Surrogate-model predictions

| Formula | Method | Remark | Result |
|---|---|---|---|
| fcc Pt(100)/cubic MgSe2(100) interface | ML-r²SCAN+rVV10 | this method failed a lab check: work of separation | work of separation (WoS) 2.17 J/m2 |
| P6/mmm YCu5(10-10) on I4/mcm Fe2B(101) | ML-r²SCAN+rVV10 | - | work of separation (WoS) 3.02 J/m2 |
| Ba(110) on a C-terminated Ti3AlC(001) (antiperovskite type) substrate | ML-r²SCAN+rVV10 | this method has passed no lab check, and failed one on pairs that react | interfacial cleavage energy 1.45 J/m2 |
| Pb(001) on a PtSi(111) (MnP type) substrate | ML-r²SCAN+rVV10 | this method has passed no lab check, and failed one on pairs that react | interfacial cleavage energy 1.4 J/m2 |
| tetragonal Ta3B2(110)/hexagonal Zr5Si3(10-10) interface | ML-r²SCAN+rVV10 | - | work of separation (WoS) 4.99 J/m2 |
| L12 HfIr3(110)/orthorhombic Cu3Ge(001) interface | ML-r²SCAN+rVV10 | - | work of separation (WoS) 3.75 J/m2 |
| cubic Ba3SnO(100)/rhombohedral KLaO2(10-14) interface | ML-r²SCAN+rVV10 | this method failed a lab check: work of separation | work of separation (WoS) 0.85 J/m2 |
| fcc Cu(110)/monoclinic As2Te3(100) interface | ML-r²SCAN+rVV10 | this method failed a lab check: work of separation | work of separation (WoS) 1.13 J/m2 |
| tetragonal FePt(101)/γ-AgI(111)B interface | ML-r²SCAN+rVV10 | this method failed a lab check: work of separation | work of separation (WoS) 1.2 J/m2 |
| Fm-3m TbAs(100) on P4/mmm NbIr(101) | ML-r²SCAN+rVV10 | - | work of separation (WoS) 2.49 J/m2 |
| bcc Cr(100)/cubic ZnSe(110) interface | ML-r²SCAN+rVV10 | this method failed a lab check: work of separation | work of separation (WoS) 1.36 J/m2 |
| Au(001) on a MoN(0001) (δ-MoN type) substrate | ML-r²SCAN+rVV10 | this method has passed no lab check, and failed one on pairs that react | interfacial cleavage energy 1.92 J/m2 |
| P-62m TaN(10-11) on R3m NiS(11-20) | ML-r²SCAN+rVV10 | - | work of separation (WoS) 2.29 J/m2 |
| hexagonal Hf2S(10-10)/tetragonal AlInAs2(100) [zincblende (110)] interface | ML-r²SCAN+rVV10 | this method failed a lab check: work of separation | work of separation (WoS) 1.36 J/m2 |
| Fm-3m ThSe(100) on Fd-3m Si(100) | ML-r²SCAN+rVV10 | this method failed a lab check: work of separation | work of separation (WoS) 1.7 J/m2 |
| P63/mmc Be(0001) on P6/mmm LaZn5(10-10) | ML-r²SCAN+rVV10 | - | work of separation (WoS) 2.47 J/m2 |
| orthorhombic Co2Si(001)/tetragonal CdSnAs2(101) interface | ML-r²SCAN+rVV10 | this method failed a lab check: work of separation | work of separation (WoS) 1.85 J/m2 |
| cubic Fe(110)/orthorhombic SrRuO3(010) interface | ML-r²SCAN+rVV10 | - | work of separation (WoS) 3.54 J/m2 |
| TiO2(112) (I41/amd)/rhombohedral Bi2Te3(0001) interface | ML-r²SCAN+rVV10 | - | work of separation (WoS) 0.23 J/m2 |
| La(111) on Ta-ended TaN(0001) (tungsten carbide structure) | ML-r²SCAN+rVV10 | this method has passed no lab check, and failed one on pairs that react | interfacial cleavage energy 3.14 J/m2 |
| fcc Cu(100)/rhombohedral Sb(0001) interface | ML-r²SCAN+rVV10 | - | work of separation (WoS) 1.38 J/m2 |
| Pnma ZrPtGe(001) on I-42d MgGeP2(110) | ML-r²SCAN+rVV10 | this method failed a lab check: work of separation | work of separation (WoS) 1.82 J/m2 |
| Pm-3m LuMg(100) on R-3m LiRhO2(10-14) | ML-r²SCAN+rVV10 | this method failed a lab check: work of separation | work of separation (WoS) 4.09 J/m2 |
| orthorhombic RuB2(100)/cubic GaAs(111)A interface | ML-r²SCAN+rVV10 | this method failed a lab check: work of separation | work of separation (WoS) 1.59 J/m2 |